Predictions of a model fitted to DFT for possibly hypothetical materials (not simulated directly)

formula & functional & remark & ideal work of separation [J m-2] \\
\hline
TiAl(101) on ReO3(110) (rhenium trioxide structure) & ML-r2SCAN+rVV10 & this method failed a lab check & 3.61 \\